Neural-network predictions for real and hypothetical materials

Calculations on TaNbSnSbRh2 (space group I-4) with ML-r2SCAN meta-GGA yield a mh* of 1.1 m_0.

With ML-r2SCAN meta-GGA, we obtain for Ba3Cu2Sn2Au20 (space group C2/m, no. 12) a modulus of rigidity of 19 GPa.

With ML-r2SCAN meta-GGA, we obtain for Sc6RhZn3 (space group P2_1/m, no. 11) a predicted energy gap of 0.0 eV.

With ML-r2SCAN meta-GGA, we obtain for Ca3Fe6As5Au9 (space group P4mm, no. 99) a resistivity ρ at 300 K of 60 μΩ cm.

Calculations on KTbHg5Cl2O6 (space group R-3m, no. 166) with ML-r2SCAN meta-GGA yield an electron effective mass m* of 0.4 m_0.

With ML-HSE06 hybrid DFT, we obtain for O_{P} in Ag3Sn2Ge3P6 (space group I-43m, no. 217) (remark: further charges may be stable) a charge-state transition level (−/0) referenced to the VBM of 0.1 eV.

Calculations on the Pt(110)/GeS monolayer contact with ML-r²SCAN+rVV10 yield a rigid work of separation of 3.7 J/m^2.

Calculations on Hf8Mg2Ni3B3 (space group Pmm2) with ML-r2SCAN meta-GGA yield a plasma frequency of 2.4 eV.

Calculations on VB in contact with ZnO(10-10) with ML-r2SCAN meta-GGA yield a specific interfacial energy of 1.9 J/m^2.

Calculations on Ti8C2N3 (space group C2/m, no. 12) with ML-r2SCAN meta-GGA yield a resistivity ρ at 300 K of 49 μΩ cm.

Calculations on C2H7N3O3 (space group Pna2_1, no. 33) with ML-r²SCAN+rVV10 yield a predicted energy gap of 3.9 eV.

With ML-r2SCAN meta-GGA, we obtain for Zr in contact with CdSe(0001) a specific interfacial energy of -1.1 J/m^2.

Calculations on the CaSn0.25Ti0.75O3/Sr0.5Pb0.5Hf0.25Ti0.75O3 heterojunction on a (001) SrGeO3 substrate with an ML model of a dielectric-dependent hybrid + spin-orbit coupling (remark: this method failed a lab check) yield a conduction-band offset (Sr0.5Pb0.5Hf0.25Ti0.75O3 minus CaSn0.25Ti0.75O3) of -0.4 eV.

Calculations on a Cr(110)/LaGaO3(010) stack with ML-r²SCAN+rVV10 (remark: this method failed a lab check) yield an ideal work of separation of 3.1 J/m^2.

Calculations on K2Hf2H4CIN3 (001) (space group P-1, no. 2) with ML-r2SCAN meta-GGA yield an ionization potential of 4.0 eV.

With ML-r2SCAN meta-GGA, we obtain for neutral V_{Fe} in Fe5Ir (space group Cmmm, no. 65) (Fe-rich) a defect formation enthalpy ΔHf of 1.8 eV.